## Cr1 Ga1 Rh1 Zn1 (F-43m)
ML-r²SCAN results
θ_D: 362 K

## V2Cu6P (Fm-3m)
ML-r²SCAN results
θ_D: 394 K

## Ba3 C1 Pb1 (Pm-3m)
ML-r²SCAN results
θ_D: 174 K

## O2 Pb2 Pd3 (R-3m)
ML-r²SCAN results
θ_D: 190 K

## Ag3 Au4 In2 (C2/m)
ML-r²SCAN results
θ_D: 155 K

## As1 Hf2 P1 Pd2 (P4mm)
ML-r²SCAN results
θ_D: 301 K

## α-Ta3P
ML-r²SCAN results
θ_D: 334 K

## As2 Ba1 Cu1 O7 (P2_1/c)
ML-r²SCAN results
θ_D: 333 K

## Ag1 Cr2 K2 Li1 O8 (P-1)
ML-r²SCAN results
θ_D: 290 K

## Al4 Ni5 Ta1 (P4/mmm)
ML-r²SCAN results
θ_D: 458 K

## Ca2NiNbO6 (P21/m)
ML-r2SCAN+U results
θ_D: 553 K

## Ge4 O15 Sr1 Te1 Y3 (P-6c2)
ML-r²SCAN results
θ_D: 426 K